Estimates only: a machine-learned model predicted what each named method would give, and no value below is a calculation or measurement. Some random noise has been added.

What does estimated r2SCAN give for the interface segregation energy (lowest-energy interface site minus semiconductor bulk site) of P substituting for Si in the interfacial region of Nb (bcc)/Si(110) (remark: an idealized interface)? -1.29 eV.
In the case of MoO2(100) covered first with 8.5 atoms/nm² of Si and then with Ag(001) (remark: not checked against measurements), the work of separation (relaxed separated slabs minus the joined interface, per unit area, with the impurity on its preferred side) from estimated r2SCAN is 1.1 J/m2.
Q: What is the estimated HSE06 pairing energy (neutral pair from neutral constituents, positive means attraction) for the sulfur interstitial paired with a nitrogen substitutional in diamond-cubic Ge? A: 1.71 eV.
Q: What is the estimated HSE06 total vacancy-dopant binding energy for the vacancy-dopant cluster InAsV in diamond-cubic Ge (remark: all defects neutral)? A: 2.8 eV.
For the Cu(111)-on-NiGe(011) interface carrying F at 0.82 monolayer coverage (remark: this method has passed no lab check, and failed one on pairs that react), the relaxed separation energy per unit area at the estimated r2SCAN+rVV10 level of theory is about 1.5 J/m2.
Method: estimated HSE06; property: binding energy of the complex for neutral defects (energy cost of separating the pair); structure: the Ni–Mn complex (Ni_{Si}–Mn_{i}) in 3C-SiC; value: 2.92 eV.
The solute segregation energy (energy with the dopant at its preferred interface site less that with it in the semiconductor) for an interstitial H atom at the plane of contact between Al0.9Mg0.1O1.45 and SiGe(100) (remark: an idealized interface; a learned potential made the glass), according to estimated r2SCAN, is -1.3 eV.
System: interstitial Pt bound to a monovacancy with two Ga substituted in its first shell in diamond cubic Si; functional: estimated HSE06; interstitial binding energy (relative to the existing neutral cluster and a distant neutral interstitial, positive if bound): about 4.5 eV.
The estimated HSE06 data give the binding energy (positive if they attract) (between neutral defects) for a cobalt interstitial defect neighboring a magnesium-for-silicon substitution (Co_i–Mg_Si) in zinc-blende Si0.5Ge0.5 (#216, ordered alloy) as about 1.70 eV.
In this work, the E<sub>b</sub> for neutral defects (energy released on pairing) for a Fe–Mn defect pair (Fe<sub>i</sub>–Mn<sub>Ge</sub>) in diamond-cubic Ge at the estimated HSE06 level is about 2.4 eV.
